According to ML-HSE06, the (001) surface of ZnV2O6 (P-1) (from the bulk band edges) has an ionization energy of 8.39 eV.
At the ML-r2SCAN+rVV10 level, the (010) face of KLuZnS$_3$ (#63) (from the bulk band edges) shows an ionization energy of 3.61 eV.